Estimated by a model fitted to DFT

Task: estimate the estimated r2SCAN result for Cr migration by the interstitial mechanism in ZnO (P63mc) (wurtzite, charge +2).
Answer: migration barrier 0.89 eV

Task: estimate the ML-predicted HSE06 result for germanium-vacancy-assisted migration of germanium-site selenium in Ge (germanium) (1- charge state).
Answer: migration barrier 1.21 eV

Task: estimate the ML-HSE06 result for an iron dopant on a silicon site paired with a nitrogen dopant on an oxygen site in hafnon (hafnium silicate).
Answer: E_bind (neutral pair from neutral constituents, > 0 is attractive) 1.29 eV

Task: estimate the ML-estimated HSE06 result for an indium dopant on a germanium site paired with interstitial nickel in zincblende Si₀.₅Ge₀.₅ (F-43m, cubic) (compositionally ordered alloy).
Answer: E_bind ((In_Ge-Niᵢ)⁰ from In_Ge⁻¹ + Niᵢ⁺¹, > 0 is attractive) 0.54 eV

Task: estimate the estimated HSE06 result for a lithium dopant on a magnesium site paired with a selenium dopant on an oxygen site in MgO (magnesium oxide) (remark: shallow levels aren't counted).
Answer: transition level ε(+4/+2) measured from the VBM 0.4 eV

Q: What does surrogate HSE06 give for In on La's site next to In on La's site in rhombohedral LaAlO3 (R-3c)?
A: The E_bind (Fermi energy at mid-gap, > 0 is attractive) is 0.07 eV.

Q: What does ML-predicted HSE06 give for a copper dopant on a gallium site paired with a fluorine dopant on a nitrogen site in GaN (gallium nitride)?
A: The E_bind (neutral pair from neutral constituents, > 0 is attractive) is 5.72 eV.

Task: estimate the ML-predicted HSE06 result for a potassium dopant on an aluminum site paired with oxygen on the aluminum site in α-aluminum oxide (R-3c, rhombohedral) (remark: shallow levels aren't counted).
Answer: transition level ε(-5/-6) measured from the VBM 7.36 eV

Task: estimate the ML-HSE06 result for a gallium dopant on a carbon site paired with a lithium dopant on a carbon site in 4H-silicon carbide.
Answer: E_bind ((Ga_C-Li_C)⁻² from Ga_C⁻¹ + Li_C⁻¹, > 0 is attractive) 0.67 eV

Q: What does ML-HSE06 give for a nitrogen dopant on an oxygen site paired with an yttrium dopant on a silicon site in alpha-quartz silica (remark: shallow levels aren't counted)?
A: The transition level ε(0/-1) measured from the VBM is 3.54 eV.

Task: estimate the estimated r2SCAN result for oxygen-vacancy-assisted migration of oxygen-site tellurium in monoclinic zirconium dioxide (P2₁/c, monoclinic) (2- charge state).
Answer: migration barrier 3.3 eV

Task: estimate the ML-estimated HSE06 result for a substitutional palladium impurity paired with interstitial chlorine in Si (silicon) (remark: shallow levels aren't counted).
Answer: transition level ε(0/-1) measured from the VBM 0.98 eV

Q: What does estimated HSE06 give for a cadmium dopant on a hafnium site paired with interstitial nitrogen in monoclinic hafnia?
A: The E_bind ((Cd_Hf-Nᵢ)⁺¹ from Cd_Hf⁻¹ + Nᵢ⁺², > 0 is attractive) is 2.24 eV.

Task: estimate the surrogate HSE06 result for B on C's site next to Sb on C's site in C (Fd-3m).
Answer: E_bind ((B_C-Sb_C)⁰ from B_C⁻¹ + Sb_C⁺¹, > 0 is attractive) 0.92 eV

Q: What does ML-predicted HSE06 give for a carbon dopant on an oxygen site paired with a strontium dopant on a hafnium site in ordered Hf₀.₅Zr₀.₅O₂ (Pc, monoclinic) (compositionally ordered alloy)?
A: The E_bind ((C_O-Sr_Hf)⁺⁴ from C_O⁺⁶ + Sr_Hf⁻², > 0 is attractive) is 2.81 eV.

Q: What does surrogate HSE06 give for a potassium dopant on a titanium site paired with a titanium-site vacancy in anatase titanium dioxide (remark: shallow levels aren't counted)?
A: The transition level ε(-3/-5) measured from the VBM is 2.15 eV.

Q: What does estimated HSE06 give for an arsenic dopant on a gallium site paired with interstitial lithium in β-gallium(III) oxide (C2/m, monoclinic)?
A: The E_bind (neutral pair from neutral constituents, > 0 is attractive) is 0.19 eV.

Q: What does ML-HSE06 give for an iron dopant on an indium site paired with a tellurium dopant on an oxygen site in bixbyite indium(III) oxide (Ia-3, cubic)?
A: The E_bind ((Fe_In-Te_O)⁻¹ from Fe_In⁻¹ + Te_O⁰, > 0 is attractive) is 0.69 eV.

Task: estimate the surrogate HSE06 result for B on Al's site next to P on N's site in wurtzite AlN (P63mc) (remark: shallow levels aren't counted).
Answer: transition level ε(+4/+3) measured from the VBM 0.32 eV

Q: What does ML-HSE06 give for Mg on La's site next to N on O's site in hexagonal La2O3 (P-3m1) (remark: shallow levels aren't counted)?
A: The transition level ε(+3/+1) measured from the VBM is 2.05 eV.

Task: estimate the ML-estimated HSE06 result for Ga on W's site next to Si on Se's site in 2H-WSe2 (P63/mmc).
Answer: E_bind ((Ga_W-Si_Se)⁺¹ from Ga_W⁺¹ + Si_Se⁰, > 0 is attractive) 1.21 eV

Q: What does ML-estimated HSE06 give for boron-vacancy-assisted migration of boron-site titanium in zincblende boron arsenide (F-43m, cubic) (2- charge state)?
A: The migration barrier is 3.91 eV.

Q: What does estimated HSE06 give for an arsenic dopant on a zinc site paired with a nitrogen dopant on a tellurium site in ZnTe (zinc telluride)?
A: The E_bind (neutral pair from neutral constituents, > 0 is attractive) is 1.94 eV.

Task: estimate the ML-predicted HSE06 result for tellurium-vacancy-assisted migration of tellurium-site fluorine in CdTe (cadmium telluride) (3+ charge state).
Answer: migration barrier 1.36 eV